Machine-learning estimates, not calculations

Crystal & Symmetry & Case & Theory & Remark & Result \\
\hline
WC-type TaN & - & Cd on the Ta site paired with a Ta vacancy & surrogate r2SCAN & - & energy barrier for diffusion (excluding formation) 3.28 eV \\
4H-SiC & P63mc & Mg on Si's site next to Se on Si's site & ML-HSE06 & - & neutral complex dissociation energy 4.31 eV \\
bulk hexagonal BN & - & F atom occupying a N site paired with a H atom at an interstitial site & ML-estimated HSE06 & - & energy gain upon F_N(+1) + H_i(-1) → F_N–H_i(0) 3.04 eV \\
HfSiO4 & - & Sb on interstitial sites in charge state +5, zircon-type & estimated HSE06 & - & migration energy 2.17 eV \\
HfZrO4 & Pc & Fe_Zr-Mg_Hf pair, an ordered alloy & estimated HSE06 & - & binding energy (Fermi level at mid-gap) -0.15 eV \\
zinc-blende GaAs & F-43m & Si_As substitutional defect and Te substituting for As side by side & surrogate HSE06 & - & binding energy, neutral complex from neutral partners 1.63 eV \\
monoclinic HfO2 & - & F_i-N_i pair & surrogate HSE06 & - & fixed-charge binding energy (q = -2) 0.18 eV \\
silicon & - & one As atom in place of a host Si atom next to a single Cu interstitial & ML-estimated HSE06 & - & binding energy of the neutral pair 0.43 eV \\
rutile SnO2 & P42/mnm & complex of a Lu_Sn substitution and an O vacancy & ML-HSE06 & shallow levels aren't counted & +2/+1 level relative to the VBM 0.08 eV \\
monoclinic ZrO2 & - & Cl on the O site next to a Fe_i interstitial & surrogate HSE06 & shallow levels aren't counted & transition level above valence band (+2/+1) 3.4 eV \\
zinc-blende GaSb & - & K on Ga's site next to interstitial Cl & surrogate HSE06 & - & reaction energy gain for K_Ga(0) + Cl_i(+1) → K_Ga–Cl_i(+1) 0.67 eV \\
wurtzite AlN & P63mc & 1NN complex of one Mo atom in place of a host Al atom with the Ge-on-Al substitution & ML-HSE06 & shallow levels aren't counted & position of the 0/-1 level above the VBM 4.59 eV \\